# Values estimated by a neural network for possibly hypothetical materials (not first-principles results)

Within ML-r2SCAN and HSE06, LiBa$_{2}$Fe$_{2}$As$_{3}$ in C2/c is found to have an intensity of the strongest IR band of 336 km/mol.
BaNiSb2F12 in Imma was studied in ML-r2SCAN+U and HSE06, where its intensity of the strongest IR band equals 644 km/mol.
CuNiW2O8 in P21/c was studied in ML-r2SCAN+U and HSE06, where its intensity of the strongest IR band equals 2365 km/mol.
Within ML-r2SCAN+rVV10 and r2SCAN, Ag$_{2}$S$_{3}$ in Fdd2 is found to have an intensity of the strongest IR band of 110 km/mol.